These calculated values have been blurred a little, so none is exact

F on O's site next to Y on Zr's site in Hf0.5Zr0.5O2 in hafnia's polar orthorhombic form, with Hf and Zr in alternate (001) planes was studied in approximate HSE06, where its energy gain upon F_O(+1) + Y_Zr(0) → F_O–Y_Zr(+1) equals 0.37 eV.

Within approximate HSE06, substitutional F on the O site paired with a single Ca atom replacing Zr at nearest-neighbour distance in monoclinic ZrO2 in P21/c (remark: the host may rearrange around Ca_Zr–F_O(+1); the host may rearrange around Ca_Zr(0)) is found to have a binding energy with the Fermi level at the host's own trapped hole's level of 0.63 eV.

Within approximate HSE06, Ca on Al's site next to Ge on Al's site in alpha-Al2O3 is found to have a binding energy, neutral complex from neutral partners of 5.75 eV.

Within approximate HSE06, C on O's site next to interstitial Na in α-quartz SiO2 (remark: C_O–Na_i(+1) is lower with its parts further apart) is found to have a charge-conserving binding energy for C_O(0) + Na_i(+1) → C_O–Na_i(+1) of 0.08 eV.

Within approximate HSE06, Ta on the Hf sublattice as a nearest neighbour of the Si-on-Hf substitution in polar orthorhombic HfO2 (remark: the host may rearrange around Si_Hf–Ta_Hf(+3)) is found to have a defect-pair binding energy for Si_Hf(+1) + Ta_Hf(+1) + h⁺ → Si_Hf–Ta_Hf(+3) of 0.21 eV.

Within approximate HSE06, Li substituting for Ga adjacent to Li substituting for Ga in wurtzite GaN is found to have an energy released by the reaction Li_Ga(-2) + Li_Ga(-1) → Li_Ga–Li_Ga(-3) of -0.52 eV.

The N_O-V_In pair in bixbyite In2O3 was studied in approximate HSE06, where its binding energy, neutral complex from neutral partners equals 3.85 eV.

Ga replacing an Al atom paired with a V_Al vacancy in wurtzite AlN was studied in approximate HSE06 (remark: Ga_Al–v_Al can rearrange into a lower defect; v_Al can rearrange into a lower defect), where its stabilization energy of the pair in Ga_Al(0) + v_Al(+1) → Ga_Al–v_Al(+1) equals -0.18 eV.

A complex of nitrogen at an oxygen site and a H_i interstitial in crystalline InGaZnO4, with Ga and Zn ordered in rows was studied in approximate HSE06, where its binding energy in the neutral charge state equals 2.16 eV.

Si substituting for Ga and a vacancy left by a missing Ga atom side by side in zinc-blende GaAs was studied in approximate HSE06 (remark: v_Ga can rearrange into a lower defect), where its neutral complex dissociation energy equals 1.58 eV.